Surrogate-model predictions

formula  functional  remark  work of separation per unit area [J m⁻²]
film of BeSe(110) [F-43m] on NbRuSb(110) [F-43m]  ML-r2SCAN+rVV10  -  1
film of ZnIn2Se4(100) [I-4] on InP(100) [F-43m]  ML-r2SCAN+rVV10  -  1.8
film of Pd4S(100) [P-42_1c] on Nb(110) [Im-3m]  ML-r2SCAN+rVV10  -  4.5
I4/mcm TiSb2(101) on P-4m2 AlInP2(100) [zincblende (110)]  ML-r2SCAN+rVV10  this method failed a lab check: work of separation  1.1
film of LiZn(100) [Fd-3m] on YNi2(111) [Fd-3m]  ML-r2SCAN+rVV10  -  2.2
film of ThRh3(100) [Pm-3m] on PbI2(0001) [P6_3mc] [4H polytype]  ML-r2SCAN+rVV10  this method failed a lab check: work of separation  1.5
film of Ni2Si(101) [Pnma] on Mo(111) [Im-3m]  ML-r2SCAN+rVV10  -  4.5
Cmc21 Zn2PN3(100) on R3m MoS2(0001)  ML-r2SCAN+rVV10  -  0.4
film of NiMnSb(100) [F-43m] on Pt(111) [Fm-3m]  ML-r2SCAN+rVV10  -  3.8
film of TiB2(0001) [P6/mmm] on TaB2(0001) [P6/mmm]  ML-r2SCAN+rVV10  -  8.1
film of Mo3Ga(111) [Pm-3n] on Ti2N(110) [P4_2/mnm]  ML-r2SCAN+rVV10  -  4.8
P4/mmm SrNb4O6(001) on I-42m Cu2CdSiTe4(001)  ML-r2SCAN+rVV10  this method failed a lab check: work of separation  1.1